- Mg3Ta2N4 [P2/m, #10]: ML-r2SCAN plasma frequency 3.48 eV
- Mg2NiAgGa4 [P63mc]: ML-r2SCAN plasma frequency 5.31 eV